Neural-network predictions for known or invented materials (not calculations)

When a TcBaLi3N3(10-11) slab in No. 148 is calculated with ML-r2SCAN, the ionization energy is 1.84 eV.